Surrogate-model predictions

compound  system  functional  remark  result
corundum aluminum oxide  diffusion of the Na_{Al}-v_{Al} complex, -5 charge state  ML-predicted DFT-r2SCAN  -  migration barrier 2.51 eV
monoclinic hafnia  titanium–phosphorus defect pair (Ti_{Hf}–P_{O})  surrogate DFT-HSE06  shallow levels aren't counted  transition level below conduction band (+3/-1) 3.11 eV